Machine-learning estimates for real and hypothetical materials (not first-principles results)

ML-r2SCAN with hybrid band edges run on a-Al₀.₆Hf₀.₄O₁.₇/SiGe (remark: a learned potential made the glass; this method failed a lab check) finished: ΔEc (insulator minus the semiconductor) = 2.18 eV
ML-r2SCAN with hybrid band edges run on a-Tm₀.₇Lu₀.₃O₁.₆₅/Ge (remark: a learned potential made the glass; this method failed a lab check; 4f levels left out) finished: ΔEc (insulator minus the semiconductor) = 2.72 eV
ML-r2SCAN with hybrid band edges run on amorphous Sn0.8Tm0.2O1.9 on GaN (remark: a learned potential made the glass; this method failed a lab check; 4f levels left out) finished: ΔEc (insulator minus the semiconductor) = -0.87 eV
ML-r2SCAN with hybrid band edges run on a-Ta₀.₇Ga₀.₃O₁.₈₉N₀.₂₁/4H-SiC (remark: a learned potential made the glass; this method failed a lab check) finished: ΔEc (insulator minus the semiconductor) = 0.26 eV
ML-r2SCAN with hybrid band edges run on a-AlHoO₃/GaN (remark: a learned potential made the glass; this method failed a lab check; 4f levels left out) finished: ΔEc (insulator minus the semiconductor) = 1.91 eV
ML-r2SCAN with hybrid band edges run on a-Zr₂Ta₂O₉/Si (remark: a learned potential made the glass; this method failed a lab check) finished: ΔEc (insulator minus the semiconductor) = 0.82 eV
ML-r2SCAN with hybrid band edges run on a-Ta₀.₆Si₀.₄O₂.₃/AlGaAs₂ (remark: a learned potential made the glass; this method failed a lab check) finished: ΔEc (insulator minus the semiconductor) = 0.63 eV
ML-r2SCAN with hybrid band edges run on a-ErNbO₄/4H-SiC (remark: a learned potential made the glass; this method failed a lab check; 4f levels left out) finished: ΔEc (insulator minus the semiconductor) = -0.24 eV
ML-r2SCAN with hybrid band edges run on a-Al₀.₈La₀.₂O₁.₅/4H-SiC (remark: a learned potential made the glass; this method failed a lab check) finished: ΔEc (insulator minus the semiconductor) = 1.08 eV
ML-r2SCAN with hybrid band edges run on a-Ga₀.₉Y₀.₁O₁.₅/SiGe (remark: a learned potential made the glass; this method failed a lab check) finished: ΔEc (insulator minus the semiconductor) = -0.02 eV
ML-r2SCAN with hybrid band edges run on a-SiS₂/InGaAs₂ (remark: a learned potential made the glass; this method failed a lab check) finished: ΔEc (insulator minus the semiconductor) = 2.91 eV
ML-r2SCAN with hybrid band edges run on a-Ti₀.₅Sc₀.₅O₁.₅N₀.₁₇/GaN (remark: a learned potential made the glass; this method failed a lab check) finished: ΔEc (insulator minus the semiconductor) = 0.81 eV
ML-r2SCAN with hybrid band edges run on amorphous Gd0.7Nd0.3O1.5 on monolayer WSe2 (remark: a learned potential made the glass; this method failed a lab check; 4f levels left out) finished: ΔEc (insulator minus the semiconductor) = 2.68 eV
ML-r2SCAN with hybrid band edges run on a-Dy₂O₃/InP (remark: a learned potential made the glass; this method failed a lab check; 4f levels left out) finished: ΔEc (insulator minus the semiconductor) = 2.18 eV
ML-r2SCAN with hybrid band edges run on amorphous LuLaO3 on GaN (remark: a learned potential made the glass; this method failed a lab check) finished: ΔEc (insulator minus the semiconductor) = 1.59 eV
ML-r2SCAN with hybrid band edges run on a-Sr₀.₇Nb₀.₃O₁.₄₅/GaN (remark: a learned potential made the glass; this method failed a lab check) finished: ΔEc (insulator minus the semiconductor) = 1.54 eV